Calculated results with some random noise added

approximate DFT-HSE06 predicts that Mo migration by the interstitial mechanism in SiC (F-43m) (3C, charge +1, unpaired electrons: 1) has a migration barrier (in all three dimensions) of 1.65 eV.
approximate DFT-HSE06 gives Cd substituting for Ga paired with Ca substituting for Ga in hexagonal GaN a binding energy (positive if they attract) (Ca_Ga(+1) + Cd_Ga(0) → Ca_Ga–Cd_Ga(+1)) of 0.17 eV.
approximate DFT-r2SCAN predicts that interstitial Sn (Sn_i) diffusion in corundum Al2O3 (+4 charge state) (remark: 1 of the search's elastic bands or relaxations gave no result, which could hide a lower path; In r2SCAN a form with the displaced host atom further from the guest, or the host further rearranged, lies up to 0.4 eV below the lowest compact form) has a migration barrier (in all three dimensions) of 3.61 eV.
approximate DFT-HSE06 gives a N interstitial defect paired with a C interstitial defect in diamond cubic Si (#227) a binding energy (positive if they attract) (Fermi level at mid-gap) of 3.38 eV.
approximate DFT-HSE06 gives In substituting for Hf paired with Ca substituting for Hf in baddeleyite-type HfO2 (remark: the host may rearrange around Ca_Hf–In_Hf(-1)) a transition level above valence band (-1/-3) of 1.44 eV.
approximate DFT-HSE06 predicts that C on B's site next to O on N's site in BN (F-43m) has a transition level above valence band (0/-1) of 5.2 eV.
approximate DFT-HSE06 gives La on Hf's site next to Ti on Hf's site in HfZrO4 (Pc) (an ordered alloy) a transition level above valence band (-1/-2) of 3.99 eV.
approximate DFT-HSE06 gives a N vacancy paired with Ga substituting for Al in wurtzite AlN (#186) a transition level below conduction band (+2/+1) of 5.22 eV.
approximate DFT-HSE06 predicts that Al on C's site next to Sn on C's site in C (Fd-3m) has a transition level above valence band (0/-1) of 3.57 eV.
approximate DFT-HSE06 predicts that Ti substituting for Mo paired with O substituting for S in 2H-MoS2 (#194) has a binding energy (positive if they attract) (Fermi level at mid-gap) of 0.63 eV.
approximate DFT-HSE06 predicts that Nb substituting for Ti paired with Al substituting for Ti in rutile TiO2 (#136) (remark: sensitive to the host's soft mode) has a transition level above valence band (+1/0) of 0.28 eV.